At the ML-r2SCAN with HSE06 band edges level, a V_Zn center in ZnSr2O3 (space group P-3m1) (in the growth that favours it most) (remark: further charges may be stable) shows an energy of defect formation with the Fermi level at the gap centre of 0.88 eV. At the ML-r2SCAN with HSE06 band edges level, a Br_O center in RbOH·H2O (space group Cmc21) (in the growth that favours it most) (remark: further charges may be stable) shows an energy of defect formation with the Fermi level at the gap centre of 1.42 eV. At the ML-r2SCAN+rVV10 with HSE06 band edges level, a vanadium substitutional on Cd in Cd4Te3Se (space group P-43m) (in the growth that favours it most) (remark: further charges may be stable) shows an energy of defect formation with the Fermi level at the gap centre of 1.19 eV. At the ML model of the study of a defect (r2SCAN+rVV10, against HSE06's band edges) level, interstitial H in PbSnTe2 (space group P4/mmm) (remark: further charges may be stable) shows a ΔE_f of the defect at midgap under optimal growth conditions for its formation of 1.61 eV. According to ML-r2SCAN+rVV10 with HSE06 band edges, a P_S center in germanium disulfide (GeS2) (space group P21/c) (in the growth that favours it most) (remark: further charges may be stable) has an energy of defect formation with the Fermi level at the gap centre of 1.21 eV. According to ML-r2SCAN+rVV10 with HSE06 band edges, Mo on Sb's site in SbAsO4 (space group P21/m) (in the growth that favours it most) (remark: further charges may be stable) has an energy of defect formation with the Fermi level at the gap centre of 2.00 eV. According to an ML model of the study of a defect (r2SCAN, against HSE06's band edges), Al on Ge's site in Be2Ge2As3P (space group C2) (remark: further charges may be stable) has a ΔE_f of the defect at midgap under optimal growth conditions for its formation of -0.02 eV. At the ML-r2SCAN with HSE06 band edges level, a V_Ag center in Al5AgSe8 (space group F-43m) (in the growth that favours it most) (remark: further charges may be stable) shows an energy of defect formation with the Fermi level at the gap centre of -0.17 eV. At the ML-r2SCAN with HSE06 band edges level, a Ni_Li center in rubidium lithium molybdate (RbLiMoO4) (space group Cc) (in the growth that favours it most) (remark: further charges may be stable) shows an energy of defect formation with the Fermi level at the gap centre of 0.53 eV. According to ML-r2SCAN with HSE06 band edges, a Sr_Ba center in Ba2Ge (space group Pnma) (in the growth that favours it most) (remark: further charges may be stable) has an energy of defect formation with the Fermi level at the gap centre of 0.02 eV. At the ML model of the study of a defect (r2SCAN, against HSE06's band edges) level, a Cl_S center in Ag2Al6MgBaTe7S5 (space group Cm) (remark: further charges may be stable) shows a ΔE_f of the defect at midgap under optimal growth conditions for its formation of 1.05 eV. At the ML-r2SCAN with HSE06 band edges level, a Zr_Si center in SiZrO4 (space group P63/m) (in the growth that favours it most) (remark: further charges may be stable) shows an energy of defect formation with the Fermi level at the gap centre of 2.06 eV. According to ML-r2SCAN with HSE06 band edges, a P_S center in yttrium oxysulfide (Y2O2S) (space group P-3m1) (in the growth that favours it most) (remark: further charges may be stable) has an energy of defect formation with the Fermi level at the gap centre of 0.87 eV. At the ML model of the study of a defect (r2SCAN+rVV10, against HSE06's band edges) level, an O_Te center in ScSb3Te6 (space group R-3m) (remark: further charges may be stable) shows a ΔE_f of the defect at midgap under optimal growth conditions for its formation of 1.99 eV. At the ML-r2SCAN with HSE06 band edges level, a Si_Al center in FeAl3F12 (space group Pnma) (in the growth that favours it most) (remark: further charges may be stable) shows an energy of defect formation with the Fermi level at the gap centre of -0.40 eV. At the ML-r2SCAN with HSE06 band edges level, a H_i center in titanium orthosilicate (TiSiO4) (space group F-43m) (in the growth that favours it most) (remark: further charges may be stable) shows an energy of defect formation with the Fermi level at the gap centre of 1.19 eV. At the ML-r2SCAN+rVV10 with HSE06 band edges level, an In_Ge center in CdCu2GeTe3S (space group Cm) (in the growth that favours it most) (remark: further charges may be stable) shows an energy of defect formation with the Fermi level at the gap centre of 0.41 eV. At the ML-r2SCAN with HSE06 band edges level, a Ba_Se center in Ba4OSe3 (space group Pmm2) (in the growth that favours it most) (remark: further charges may be stable) shows an energy of defect formation with the Fermi level at the gap centre of 0.73 eV. At the ML-r2SCAN+rVV10 with HSE06 band edges level, a Cr_Mg center in Hg3MgS4 (space group P-43m) (in the growth that favours it most) (remark: further charges may be stable) shows an energy of defect formation with the Fermi level at the gap centre of 0.69 eV. At the ML-r2SCAN+rVV10 with HSE06 band edges level, an O_Sb center in CdBa2Sb2 (space group Ibam) (in the growth that favours it most) (remark: further charges may be stable) shows an energy of defect formation with the Fermi level at the gap centre of 2.13 eV. At the ML-r2SCAN with HSE06 band edges level, a Si_Mg center in MgSiAsP (space group I212121) (in the growth that favours it most) (remark: further charges may be stable) shows an energy of defect formation with the Fermi level at the gap centre of 1.20 eV. According to ML-r2SCAN with HSE06 band edges, Si on Ga's site in Ga3AlN4 (space group P-43m) (in the growth that favours it most) (remark: further charges may be stable) has an energy of defect formation with the Fermi level at the gap centre of -0.58 eV. At the ML model of the study of a defect (r2SCAN, against HSE06's band edges) level, a Fe_i center in C25H35NO4 (space group P1) (remark: further charges may be stable) shows a ΔE_f of the defect at midgap under optimal growth conditions for its formation of 3.57 eV. According to ML-r2SCAN with HSE06 band edges, an In_Ta center in indium tantalate (InTaO4) (space group P2/c) (in the growth that favours it most) (remark: further charges may be stable) has an energy of defect formation with the Fermi level at the gap centre of 1.57 eV.